Rough figures, taken from calculations and perturbed at random

{"compound": "α-quartz SiO2", "space_group": "P3221", "system": "Hf on Si's site next to Sn on Si's site", "method": "approximate HSE06", "+1/0 charge-state transition energy above the VBM [eV]": 0.46}
{"compound": "hexagonal La2O3", "space_group": "P-3m1", "system": "O atom at an interstitial site beside an Y atom occupying a La site", "method": "approximate HSE06", "binding energy (positive if they attract) (between neutral defects) [eV]": 1.05}